Approximate values from a learned model for known or invented materials (not calculations)

ordered Zn0.5Cd0.5S (space group R3m), neutral cadmium vacancy, Cd-rich regime; ML-r2SCAN+rVV10; formation energy of the unrelaxed defect 4.54 eV
La2CuMgSe5 (space group P1), neutral copper vacancy, Cu-rich regime; ML-r²SCAN; formation energy of the unrelaxed defect 1.06 eV
BaLa2S4 (space group Pnma), neutral barium vacancy, Ba-rich regime; ML-r2SCAN+rVV10; formation energy of the unrelaxed defect 8.4 eV
LaMo12 (space group I4/mmm), neutral molybdenum vacancy, Mo-rich regime; ML-r²SCAN; formation energy of the unrelaxed defect 2.53 eV
La4Ti3Si3O18 (space group Pbca), neutral oxygen vacancy, O-rich regime; ML-r²SCAN; formation energy of the unrelaxed defect 6.0 eV
Sr2FeN2F (space group Pnma), neutral strontium vacancy, Sr-rich regime; ML-r²SCAN; formation energy of the unrelaxed defect 6.0 eV
Os4SeS7 (space group R3), neutral Se vacancy, Se-rich; ML-r2SCAN+rVV10; formation energy of the unrelaxed defect 4.04 eV
Li4SnSe4 (space group Pnma), neutral lithium vacancy, Li-rich regime; ML-r²SCAN; formation energy of the unrelaxed defect 3.56 eV
Rh2Zn3 (space group P4/m), neutral rhodium vacancy, Rh-rich regime; ML-r²SCAN; formation energy of the unrelaxed defect 1.59 eV
Zn3Ag (space group Pm-3m), neutral silver vacancy, Ag-rich regime; ML-r²SCAN; formation energy of the unrelaxed defect 0.67 eV
NdZnPO (space group R-3m), neutral zinc vacancy, Zn-rich regime; ML-r²SCAN; formation energy of the unrelaxed defect 2.35 eV
Na2CdSnS4 (space group P-42m), neutral sodium vacancy, Na-rich regime; ML-r²SCAN; formation energy of the unrelaxed defect 4.06 eV
Ti2MgRu (space group R-3m), neutral titanium vacancy, Ti-rich regime; ML-r²SCAN; formation energy of the unrelaxed defect 2.61 eV
Ti11Ge10 (space group I4/mmm), neutral titanium vacancy, Ti-rich regime; ML-r²SCAN; formation energy of the unrelaxed defect 2.44 eV
CaF2 (space group Pnma), neutral Ca vacancy, Ca-rich; ML-r²SCAN; formation energy of the unrelaxed defect 14.9 eV
barium hexafluorohafnate (space group P21/c), neutral fluorine vacancy, F-rich regime; ML-r²SCAN; formation energy of the unrelaxed defect 6.5 eV
RhGe2 (space group Pnma), neutral rhodium vacancy, Rh-rich regime; ML-r²SCAN; formation energy of the unrelaxed defect 3.08 eV
Cu2V2Te3 (space group P63/mmc), neutral vanadium vacancy, V-rich regime; ML-r²SCAN; formation energy of the unrelaxed defect 1.15 eV
La2AgMnSe5 (space group Cmcm), neutral manganese vacancy, Mn-rich regime; ML-r²SCAN; formation energy of the unrelaxed defect 2.97 eV
V2Ni3Si5 (space group Ibam), neutral V vacancy, V-rich; ML-r²SCAN; formation energy of the unrelaxed defect 2.57 eV
TiTb2 (space group P6222), neutral titanium vacancy, Ti-rich regime; ML-r²SCAN; formation energy of the unrelaxed defect 1.50 eV
Sr3AuN3 (space group P63/m), neutral Au vacancy, Au-rich; ML-r²SCAN; formation energy of the unrelaxed defect 3.99 eV
Ba2Al2Se5 (space group I-42m), neutral Al vacancy, Al-rich; ML-r²SCAN; formation energy of the unrelaxed defect 5.4 eV
SiRu7O16 (space group Immm), neutral oxygen vacancy, O-rich regime; ML-r²SCAN; formation energy of the unrelaxed defect 4.09 eV